Estimates, from a fitted model

# ML-estimated lattice thermal conductivity [W/(m K)]; ML-estimated volume per atom [Å³]
SnTe3As: 0.59 30
Yb0.98Fe3.76Co0.24Sb12.08: 1.23 22
BaMg2Se3: 2.52 26
Sn3Rh: 1.66 22
YbMg2As2: 3.98 23
Ta0.7695Sc0.0405CoSb: 2.82 17.7
ZnPtBi: 2.71 21
Al3Co2: 9.5 13.1